Values estimated by a neural network for real and hypothetical materials (not simulated directly):

Calculations on WO₇As₂ in Imm2 with ML-r²SCAN+rVV10 yield a magnetic moment of 0.000 μB per atom.
With ML-r2SCAN, we obtain for Fr₇MnAs₆O₁₈ in R3̄ a Poisson ratio of 0.309.
With ML-r²SCAN+rVV10, we obtain for Bi₆ScLaSe₁₂ in C2 a Young's modulus of 47.3 GPa.
With ML-r2SCAN, we obtain for Sc₂Zr₃Mg₄Si₅ in P3 (remark: probably metallic, and in good metals electrons carry most of the heat) a minimum lattice thermal conductivity of 1.17 W/(m K).